Estimated by a model fitted to DFT

formula, space group, system, theory, result
monoclinic HfO2, P21/c, Hf on O's site next to Li on Hf's site, ML-estimated hybrid DFT (HSE06), complex binding energy for Hf_{O} (q = +6) + Li_{Hf} (q = -1) ⇌ (Hf_{O}–Li_{Hf}) (q = +5) (> 0 is attractive) 5.53 eV
quartz (SiO2), P3_221, Na interstitial defect next to Lu on the Si site (Na_{i}–Lu_{Si}), surrogate hybrid DFT (HSE06), complex binding energy for Lu_{Si} (q = -1) + Na_{i} (q = +1) ⇌ (Lu_{Si}–Na_{i}) (q = 0) (> 0 is attractive) 1.37 eV
4H-SiC, P63mc, Cl on C's site next to Na on Si's site, ML-estimated hybrid DFT (HSE06), complex binding energy for Cl_{C} (q = +2) + Na_{Si} (q = -3) ⇌ (Cl_{C}–Na_{Si}) (q = -1) (> 0 is attractive) 4.01 eV
monoclinic HfZrO4, Pc, "W on the Hf site next to Al on the Zr site (WHf–AlZr), compositionally ordered alloy", ML-predicted hybrid DFT (HSE06), complex binding energy for Al_{Zr} (q = 0) + W_{Hf} (q = +2) ⇌ (Al_{Zr}–W_{Hf}) (q = +2) (> 0 is attractive) 0.35 eV
θ-Al2O3, C2/m, Ta on Al's site next to interstitial F, ML-hybrid DFT (HSE06), complex binding energy for Ta_{Al} (q = +1) + F_{i} (q = -1) ⇌ (Ta_{Al}–F_{i}) (q = 0) (> 0 is attractive) 1.15 eV
bixbyite In2O3, Ia-3, W on In's site next to interstitial Co, ML-predicted hybrid DFT (HSE06), "complex binding energy for n-type limit, EF = Ec (> 0 is attractive) -0.43 eV"
diamond cubic Si, Fd-3m, Mg on Si's site next to Sb on Si's site, estimated hybrid DFT (HSE06), complex binding energy for EF = Ev + Eg/2 (> 0 is attractive) 1.16 eV
baddeleyite (ZrO2), -, W on the Zr site next to Se on the O site (WZr–SeO), ML-hybrid DFT (HSE06), complex binding energy for Se_{O} (q = 0) + W_{Zr} (q = -1) ⇌ (Se_{O}–W_{Zr}) (q = -1) (> 0 is attractive) 0.71 eV
rutile SnO2, P42/mnm, interstitial Cl next to interstitial N, surrogate hybrid DFT (HSE06), "complex binding energy for p-type limit, EF = Ev (> 0 is attractive) -0.88 eV"
GaAs, -, O interstitial defect next to Si on the As site (O_{i}–Si_{As}), surrogate hybrid DFT (HSE06), complex binding energy for neutral defects (> 0 is attractive) 0.37 eV
HfSiO4, I41/amd, Ge on Hf's site next to La on Si's site, surrogate hybrid DFT (HSE06), complex binding energy for Ge_{Hf} (q = 0) + La_{Si} (q = -1) ⇌ (Ge_{Hf}–La_{Si}) (q = -1) (> 0 is attractive) 0.99 eV
tetragonal SrTiO3, -, Cr interstitial defect next to Cu on the Ti site (Cr_{i}–Cu_{Ti}), ML-predicted hybrid DFT (HSE06), complex binding energy for Cu_{Ti} (q = -3) + Cr_{i} (q = +1) ⇌ (Cu_{Ti}–Cr_{i}) (q = -2) (> 0 is attractive) 0.68 eV
monoclinic InGaZnO4, P2/m, "antisite In on the O sublattice next to Ge on the Ga site (InO–GeGa), compositionally ordered alloy", ML-hybrid DFT (HSE06), "complex binding energy for n-type limit, EF = Ec (> 0 is attractive) 1.02 eV"